Surrogate-model predictions

wurtzite AlN (space group P63mc), Si-on-N substitution as a nearest neighbour of the Ge-on-Al substitution; ML-predicted HSE06 (remark: shallow levels aren't counted); 0/-2 level, VBM-referenced 5.17 eV
GaSb-I, Cr atom at an interstitial site beside a vacant Ga site; ML-predicted HSE06 (remark: shallow levels aren't counted); transition level above valence band (0/-1) 0.08 eV
α-quartz SiO2, cadmium on the silicon site next to a fluorine atom at an interstitial site; ML-estimated HSE06 (remark: shallow levels aren't counted); thermodynamic charge transition level (+1/0) from the valence band 0.7 eV
wurtzite GaN, complex of Mn replacing a Ga atom and substitutional Mn on the Ga sublattice; ML-HSE06 (remark: shallow levels aren't counted); thermodynamic -1/-2 level above the valence band 2.3 eV
HfSiO4 (space group I41/amd), Ni on Si's site next to interstitial vanadium (V, which isn't a vacancy); ML-hybrid DFT (HSE06) (remark: shallow levels aren't counted); E(0/-) - E_VBM 4.59 eV
α-Al2O3, complex of silicon replacing an oxygen atom and a N_i interstitial; ML-estimated HSE06 (remark: shallow levels aren't counted); transition level above valence band (0/-1) 4.54 eV
CaF2 (space group Fm-3m), single Na atom replacing Ca in the first coordination shell of I substituting for F; ML-HSE06 (remark: shallow levels aren't counted); location of ε(0/-1) above the valence band edge 3.21 eV
2H-WS2, substitutional N on the S sublattice beside Al substituting for W; estimated HSE06 (remark: shallow levels aren't counted); -2/-3 level, VBM-referenced 1.05 eV
β-Si3N4 (space group P63/m), Mn_i defect and substitutional As on the Si site on neighbouring sites; surrogate HSE06 (remark: shallow levels aren't counted); -1/-2 level relative to the VBM 4.66 eV
monoclinic HfO2 (space group P21/c), first-neighbour pair formed by substitutional N on the O site and substitutional As on the Hf site; ML-predicted HSE06 (remark: shallow levels aren't counted); E(+6/+5) − E_VBM 0.27 eV
beta-Ga2O3 (space group C2/m), Cl_O-Ni_i pair; surrogate HSE06 (remark: shallow levels aren't counted); +2/+1 ionization level above the VBM 2.81 eV
monoclinic ZrO2 (space group P21/c), Sr atom occupying a Zr site next to an extra, interstitial C atom; ML-estimated HSE06 (remark: shallow levels aren't counted); ε(-2/-3) above the valence band maximum 4.04 eV
alpha-SnO (space group P4/nmm), single K interstitial next to W at a site normally held by Sn; ML-predicted HSE06 (remark: shallow levels aren't counted); E(+3/+1) − E_VBM 0.25 eV
zircon, ZrSiO4, nearest-neighbor pair of a Fe_i interstitial and substitutional chlorine on the oxygen sublattice; ML-predicted HSE06 (remark: shallow levels aren't counted); ε(+1/-1) above the valence band maximum 5.51 eV